Output of a DFT surrogate for materials that may not exist (not calculations)

When a phosphorus-on-sulfur substitution (P_S) in trigonal tin(IV) sulfide [P3̄m1, #164] is calculated with an ML model of the study of a defect (r2SCAN+rVV10, against HSE06's band edges) (remark: further charges may be stable), the defect formation energy at mid-gap under the most favorable growth conditions is 1.7 eV.

When a germanium-on-tellurium substitution (Ge_Te) in monoclinic CdAg₂SiTeS₃ [Cm, #8] is calculated with an ML model of the study of a defect (r2SCAN, against HSE06's band edges) (remark: further charges may be stable), the defect formation energy at mid-gap under the most favorable growth conditions is 1.6 eV.

We ran ML-r2SCAN+rVV10 with HSE06 band edges on a mercury vacancy defect (Vac_Hg) in orthorhombic ordered Hg₀.₂₅Zn₀.₇₅Te [Pmn2₁, #31] (in the growth that favours it most) (remark: further charges may be stable) and found that its formation energy (EF = Eg/2) is 0.5 eV.

We ran ML-r2SCAN with HSE06 band edges on a lithium antisite on the barium site (Li_Ba) in orthorhombic Sc₇Li₇Ba₉B₄Se₃₄ [Cmcm, #63] (in the growth that favours it most) (remark: further charges may be stable) and found that its formation energy (EF = Eg/2) is 0.6 eV.

We ran an ML model of the study of a defect (r2SCAN, against HSE06's band edges) on a silicon-on-copper substitution (Si_Cu) in triclinic AlInCu₂Se₃S [P1, #1] (remark: further charges may be stable) and found that its defect formation energy at mid-gap under the most favorable growth conditions is 2.1 eV.

When Dy on Sc's site in YSc3O6 [P21/m] is calculated with an ML model of the study of a defect (r2SCAN, against HSE06's band edges, with one trapped carrier's self-interaction removed) (remark: further charges may be stable), the defect formation energy at mid-gap under the most favorable growth conditions is 0.3 eV.

When W vacancy in Na6WP4 [Ibam] (in the growth that favours it most) is calculated with ML-r2SCAN with HSE06 band edges (remark: further charges may be stable), the formation energy (EF = Eg/2) is 1.8 eV.

We ran ML-r2SCAN+rVV10 with HSE06 band edges on Hg on Zn's site in Hg3ZnTe4 [P-43m] (in the growth that favours it most) (remark: further charges may be stable) and found that its formation energy (EF = Eg/2) is 0.0 eV.

We ran an ML model of the study of a defect (r2SCAN, against HSE06's band edges) on Co on Cu's site in CuZn2AlS4 [Pmn21] (remark: further charges may be stable) and found that its defect formation energy at mid-gap under the most favorable growth conditions is 0.4 eV.

We ran ML-r2SCAN with HSE06 band edges on a magnesium-on-sodium substitution (Mg_Na) in tetragonal ZnNaP [P4/nmm, #129] (in the growth that favours it most) (remark: further charges may be stable) and found that its formation energy (EF = Eg/2) is 1.1 eV.

When an oxygen antisite on the terbium site (O_Tb) in orthorhombic Tb₄Se₃O₃ [Pmc2₁, #26] (in the growth that favours it most) is calculated with ML-r2SCAN+rVV10 with HSE06 band edges (remark: further charges may be stable), the formation energy (EF = Eg/2) is 3.7 eV.

When a substitutional vanadium impurity in orthorhombic silicon [Cmcm, #63] (in the growth that favours it most) is calculated with ML-r2SCAN with HSE06 band edges (remark: further charges may be stable), the formation energy (EF = Eg/2) is 3.3 eV.

When a fluorine-on-oxygen substitution (F_O) in hexagonal In₂BP₃O₁₂ [P6₃/m, #176] (in the growth that favours it most) is calculated with ML-r2SCAN with HSE06 band edges (remark: further charges may be stable), the formation energy (EF = Eg/2) is 0.4 eV.

We ran ML-r2SCAN with HSE06 band edges on interstitial H in Ag2CdZn3Ga2S8 [P1] (in the growth that favours it most) (remark: further charges may be stable) and found that its formation energy (EF = Eg/2) is 1.4 eV.

We ran ML-r2SCAN with HSE06 band edges on an aluminum vacancy defect (Vac_Al) in monoclinic Mo₃SiAl₂Se₆ [C2, #5] (in the growth that favours it most) (remark: further charges may be stable) and found that its formation energy (EF = Eg/2) is 1.6 eV.

When a native oxygen interstitial (Oᵢ) in triclinic Bi₂MnMgO₈ [P1, #1] (in the growth that favours it most) is calculated with ML-r2SCAN with HSE06 band edges (remark: further charges may be stable), the formation energy (EF = Eg/2) is 1.7 eV.